Estimated by a model fitted to DFT

At the ML-predicted DFT-HSE06 level, a defect pair of a Nb-on-Si substitution and a S-on-O substitution (NbSi–SO) in quartz (SiO2) [P3_221] (remark: shallow levels aren't counted) shows a (0/-) charge transition level above the VBM of 5.79 eV.
According to surrogate DFT-HSE06, a defect pair of a F-on-O substitution and a Ti-on-Si substitution (FO–TiSi) in sinoite (Si2N2O) (remark: shallow levels aren't counted) has a (0/-) charge transition level above the VBM of 4.07 eV.
According to ML-predicted DFT-HSE06, a defect pair of a Cl interstitial defect and a Li interstitial defect (Cl_i–Li_i) in monoclinic Ga2O3 (remark: shallow levels aren't counted) has a (+/0) charge transition level above the VBM of 3.04 eV.
At the ML-estimated DFT-HSE06 level, a defect pair of a B-on-Hf substitution and a Co interstitial defect (B_Hf–Co_i) in o-HfO2 [Pca2_1] (remark: shallow levels aren't counted) shows a (-/2-) charge transition level above the VBM of 4.97 eV.
According to ML-predicted DFT-HSE06, interstitial Co next to interstitial Na in monoclinic ZrO2 [P21/c] (remark: shallow levels aren't counted) has a (+/0) charge transition level above the VBM of 4.54 eV.
According to estimated DFT-HSE06, a defect pair of an Al-on-Zr substitution and a Mg-on-Zr substitution (AlZr–MgZr) in HfZrO4 [Pc] (alloy in an ordered configuration) (remark: shallow levels aren't counted) has a (0/-) charge transition level above the VBM of 1.2 eV.
According to ML-predicted DFT-HSE06, Be on Si's site next to Ni on C's site in 4H-SiC [P63mc] (remark: shallow levels aren't counted) has a (-/2-) charge transition level above the VBM of 2.54 eV.
According to ML-estimated DFT-HSE06, Ru on Si's site next to interstitial Mn in diamond cubic Si [Fd-3m] (remark: shallow levels aren't counted) has a (0/-) charge transition level above the VBM of 1.11 eV.